Machine-learning estimates, not calculations

compound	space group	case	functional	remark	result
4H-silicon carbide	-	carbon–copper complex (C(Si)–Cu(C))	surrogate DFT-HSE06	shallow levels aren't counted	(+2/+1) charge transition level below the CBM 3.04 eV
h-boron nitride	P6₃/mmc	barium–zirconium complex (Ba(B)–Zr(B))	ML-estimated DFT-HSE06	-	binding energy Eb for Ba(B)[0] + Zr(B)[+1] ⇌ (Ba(B)–Zr(B))[+1] (positive = bound) 1.29 eV
wurtzite ZnO	P63mc	Sc on Zn's site next to Zn on O's site	ML-estimated DFT-HSE06	-	binding energy Eb for Sc(Zn)[+1] + Zn(O)[+4] ⇌ (Sc(Zn)–Zn(O))[+5] (positive = bound) -1.46 eV
silicon	-	diffusion of interstitial rhenium, charge state +1	surrogate DFT-r2SCAN	-	migration barrier 1.53 eV